- Cu(111) on YVO4(100) (zircon structure): ML-r²SCAN+rVV10 with HSE06 band edges electron injection barrier 0.37 eV
- Ce(001)/KBr(001) interface: ML-r²SCAN+rVV10 with HSE06 band edges electron injection barrier 0.96 eV
- Al(111)/diamond-type C(110) interface: ML-r²SCAN+rVV10 with HSE06 band edges electron injection barrier 4.15 eV
- Pt3Sn(111) on LaScO3(001) (orthorhombic perovskite structure): ML-r²SCAN+rVV10 with HSE06 band edges electron injection barrier 3.07 eV
- Cu(001)/LaInO<sub>3</sub>(100) interface: ML-r²SCAN+rVV10 with HSE06 band edges electron injection barrier 1.48 eV
- Cu<sub>3</sub>Au(111)/corundum-type In<sub>2</sub>O<sub>3</sub>(01−12) interface: ML-r²SCAN+rVV10 with HSE06 band edges electron injection barrier 0.06 eV
- Na(110) on BP(110) (zinc blende structure): ML-r²SCAN+rVV10 with HSE06 band edges electron injection barrier 1.02 eV
- CuAu(101)/Sc<sub>2</sub>Si<sub>2</sub>O<sub>7</sub>(110) interface: ML-r²SCAN+rVV10 with HSE06 band edges electron injection barrier 2.22 eV
- Cr(110)/ZnF<sub>2</sub>(100) interface: ML-r²SCAN+rVV10 with HSE06 band edges electron injection barrier 1.39 eV
- K(110)/corundum-type Al<sub>2</sub>O<sub>3</sub>(01−12) interface: ML-r²SCAN+rVV10 with HSE06 band edges electron injection barrier 2.75 eV
- Mo(110) on Sb2O3(100) (valentinite structure): ML-r²SCAN+rVV10 with HSE06 band edges electron injection barrier 1.11 eV
- TiN(001)/LaAlO<sub>3</sub>(10−10) interface: ML-r²SCAN+rVV10 with HSE06 band edges electron injection barrier 0.88 eV
- V(110)/Sc<sub>2</sub>Si<sub>2</sub>O<sub>7</sub>(111) interface: ML-r²SCAN+rVV10 with HSE06 band edges electron injection barrier 1.76 eV
- Ir(001)/Sr-terminated SrHfO<sub>3</sub>(010) interface: ML-r²SCAN+rVV10 with HSE06 band edges electron injection barrier 2.62 eV
- Pt(111)/SnO<sub>2</sub>(110) interface: ML-r²SCAN+rVV10 with HSE06 band edges electron injection barrier 0.34 eV
- Ni(001)/YTaO<sub>4</sub>(−111) interface: ML-r²SCAN+rVV10 with HSE06 band edges electron injection barrier 1.86 eV
- La(001)/KTaO<sub>3</sub>(110) interface: ML-r²SCAN+rVV10 with HSE06 band edges electron injection barrier -0.44 eV
- Cr(110)/V<sub>2</sub>O<sub>5</sub>(001) interface: ML-r²SCAN+rVV10 with HSE06 band edges electron injection barrier 0.34 eV
- AgMg(110)/corundum-type In<sub>2</sub>O<sub>3</sub>(01−12) interface: ML-r²SCAN+rVV10 with HSE06 band edges electron injection barrier -0.40 eV
- Ti(0001) on LiGaO2(010) (β-NaFeO2 structure): ML-r²SCAN+rVV10 with HSE06 band edges electron injection barrier 0.74 eV
- Cr(110)/CdF<sub>2</sub>(111) interface: ML-r²SCAN+rVV10 with HSE06 band edges electron injection barrier 0.17 eV
- Cr(110)/BaSO<sub>4</sub>(100) interface: ML-r²SCAN+rVV10 with HSE06 band edges electron injection barrier 2.86 eV
- Ta(110)/HfGeO<sub>4</sub>(112) interface: ML-r²SCAN+rVV10 with HSE06 band edges electron injection barrier 2.14 eV
- CuAu(101) on NaTaO3(010) (orthorhombic perovskite structure): ML-r²SCAN+rVV10 with HSE06 band edges electron injection barrier 0.88 eV
- Fe(110) on Si3N4(10−10) (α-silicon nitride structure): ML-r²SCAN+rVV10 with HSE06 band edges electron injection barrier 3.71 eV
- Re(0001)/CaMoO<sub>4</sub>(001) interface: ML-r²SCAN+rVV10 with HSE06 band edges electron injection barrier 0.76 eV
- In(101)/4H-type SiC(11−20) interface: ML-r²SCAN+rVV10 with HSE06 band edges electron injection barrier 1.55 eV
- CoAl(110) on ScN(001) (rock salt structure): ML-r²SCAN+rVV10 with HSE06 band edges electron injection barrier -0.11 eV
- Pt(111)/ZrO2-terminated BaZrO<sub>3</sub>(001) interface: ML-r²SCAN+rVV10 with HSE06 band edges electron injection barrier 2.50 eV
- Cr(110)/LiCl(110) interface: ML-r²SCAN+rVV10 with HSE06 band edges electron injection barrier 2.83 eV
- Pd(111)/Ta<sub>2</sub>O<sub>5</sub>(110) interface: ML-r²SCAN+rVV10 with HSE06 band edges electron injection barrier 2.46 eV
- Ag(001)/LiCl(110) interface: ML-r²SCAN+rVV10 with HSE06 band edges electron injection barrier 3.73 eV